ML-r2SCAN+rVV10 and HSE06 predicts that Mn2As6H18C5NCl5 [No. 2] has an ε∞ of 3.39. ML-r2SCAN+rVV10 gives a P63/mmc LiNbO2(0001)/P21/c TaON(100) stack (remark: this method failed a lab check) a W_sep of 1.09 J/m². ML-r2SCAN meta-GGA gives the (100) surface of Mg3ZrTaIr3 [Amm2] an E_surf of 1.37 J/m². ML-r2SCAN+rVV10 predicts that ML BiOCl/AuAl2(111) has a rigid work of separation of 0.35 J/m². ML-r2SCAN+rVV10 predicts that a-(La0.89Sc0.11)2O3 (remark: a learned potential made the glass) has a gravimetric density of 6.03 g/cm³. ML-r2SCAN+rVV10 predicts that Re(0001) on a MoSi2(101) substrate (remark: this method failed a lab check) has a W_sep of 4.53 J/m². ML-G0W0 with spin-orbit coupling gives Be2SnGe2Bi2Te [No. 115] an estimated electronic band gap of 0.37 eV. ML-r2SCAN+rVV10 with HSE06 band edges predicts that a Fm-3m Al(100) contact to R3m CsGeI3(11-20) (remark: this method failed a lab check) has an n-type SBH of 0.45 eV.